Estimated by a model fitted to DFT

cubic Co2MnSi(211)/orthorhombic NiSi(111) stack by ML-predicted r2SCAN+rVV10 → work of separation 3.65 J/m²
tetragonal PdHg(110)/hexagonal Dy(0001) stack by ML-predicted r2SCAN+rVV10 → work of separation 2.76 J/m²
TiSi2(111) [Fddd]/tetragonal BaHI(001) stack by ML-predicted r2SCAN+rVV10 (remark: this method failed a lab check: work of separation) → work of separation 0.3 J/m²
cubic RuAl(110)/tetragonal MnIr(110) stack by ML-predicted r2SCAN+rVV10 → work of separation 4.65 J/m²
cubic LaCd(100)/cubic Ca(100) stack by ML-predicted r2SCAN+rVV10 → work of separation 1.73 J/m²
P3112 V6C5(0001) on Pmmn Ag3Sn(100) by ML-predicted r2SCAN+rVV10 → work of separation 2.53 J/m²
cubic LaCd(111)/cubic PaIr3(111) stack by ML-predicted r2SCAN+rVV10 → work of separation 3.5 J/m²
tetragonal CuAlTe2(001)/cubic CsCl(110) stack by ML-predicted r2SCAN+rVV10 → work of separation 0.22 J/m²
monoclinic SrBiO3(010)/orthorhombic LaYO3(001) stack by ML-predicted r2SCAN+rVV10 → work of separation 1.78 J/m²
Fd-3m CoCr2O4(100) on Pbam PbZrO3(001) by ML-predicted r2SCAN+rVV10 → work of separation 2.04 J/m²
hexagonal SrPd5(10-10)/tetragonal Ta3B2(111) stack by ML-predicted r2SCAN+rVV10 → work of separation 4.78 J/m²
cubic ThN(100)/cubic ZrRu(100) stack by ML-predicted r2SCAN+rVV10 → work of separation 3.41 J/m²
R-3m Bi4Se3(0001) on R-3 ZnPtF6(01-12) by ML-predicted r2SCAN+rVV10 (remark: this method failed a lab check: work of separation) → work of separation 0.58 J/m²
cubic HfC(100)/orthorhombic Ca2Ge(001) stack by ML-predicted r2SCAN+rVV10 (remark: this method failed a lab check: work of separation) → work of separation 1.26 J/m²
cubic Ti3AlC(100)/cubic SrO(100) stack by ML-predicted r2SCAN+rVV10 (remark: this method failed a lab check: work of separation) → work of separation 1.23 J/m²
Y(0001) in contact with orthorhombic perovskite-type SrSnO3(001) by ML-predicted r2SCAN+rVV10 (remark: this method failed a lab check: a work of adhesion's change between two substrates) → work of separation 4.36 J/m²
hexagonal NiSb(10-10)/orthorhombic NaMgF3(010) stack by ML-predicted r2SCAN+rVV10 (remark: this method failed a lab check: work of separation) → work of separation 0.25 J/m²
Pm-3m PrB6(111) on P-6m2 MoP(0001) by ML-predicted r2SCAN+rVV10 → work of separation 3.71 J/m²
P21/m MoTe2(001) on Pnma HfSi(001) by ML-predicted r2SCAN+rVV10 → work of separation 0.84 J/m²
Fm-3m La(100) on P-6m2 WC(11-20) by ML-predicted r2SCAN+rVV10 → work of separation 3.32 J/m²
hexagonal NiSb(10-10)/cubic Xe(111) stack by ML-predicted r2SCAN+rVV10 (remark: this method failed a lab check: work of separation) → work of separation 0.17 J/m²
cubic RuAl(110)/SnSe(100) [Pnma] stack by ML-predicted r2SCAN+rVV10 (remark: this method failed a lab check: work of separation) → work of separation 1.52 J/m²
orthorhombic LaAsTe(001)/trigonal CaZn2P2(10-11) stack by ML-predicted r2SCAN+rVV10 → work of separation 0.84 J/m²
La(111) in contact with cubic perovskite-type KMgF3(110) by ML-predicted r2SCAN+rVV10 (remark: this method failed a lab check: a work of adhesion's change between two substrates) → work of separation 0.73 J/m²